{"compound": "tetragonal ordered Zn₀.₈₇₅Hg₀.₁₂₅Cu₂GeTe₄", "space_group": "#121", "method": "ML-r2SCAN", "shear modulus [GPa]": 25}